| Formula | Space group | Functional | Unscreened intraband plasma energy [eV] |
|---|---|---|---|
| Mg2N | Im-3m | ML-r2SCAN+rVV10 | 4.41 |
| CuSnP | P-3m1 | ML-r2SCAN | 4.66 |
| F3Cu2Al4 | C2/m | ML-r2SCAN | 4.10 |
| LaZnZr2N4 | Cmcm | ML-r2SCAN | 2.88 |